Estimates for ideal, clean interfaces

According to ML-r2SCAN+rVV10, a film of Bi (0001) on hexagonal BN (0001) (remark: this method failed a lab check: work of separation) has a work of separation of 0.32 J/m².
According to ML-r2SCAN+rVV10, Cmcm HfGe2(010) on Fd-3m Ti2C(100) has a work of separation of 2.84 J/m².
According to ML-r2SCAN+rVV10, Fd-3m YNi2(100) on Fm-3m Pb(110) has a work of separation of 2.14 J/m².
According to ML-r2SCAN+rVV10, Im-3m Cr(100) on Pm-3m ZrRu(100) has a work of separation of 4.53 J/m².